# Surrogate-model predictions for real and hypothetical materials

When Hf2Pd on BP(001) is calculated with ML-r2SCAN with HSE06 band edges (remark: this method failed a lab check), the electron barrier is 0.82 eV.